Estimated by a model fitted to DFT

crystal & symmetry & system & method & result \\
\hline
monoclinic HfO2 & - & nearest-neighbor pair of substitutional W on the Hf sublattice and Ti replacing a Hf atom & estimated HSE06 & reaction energy gain for Ti_Hf(0) + W_Hf(+2) → Ti_Hf–W_Hf(+2) 0.22 eV \\
α-Al2O3 & R-3c & complex of F at a site normally held by O and the Ta_Al substitutional defect at nearest-neighbour separation & estimated HSE06 & fixed-charge binding energy for F_O(-1) + Ta_Al(-2) → F_O–Ta_Al(-3) 2.67 eV \\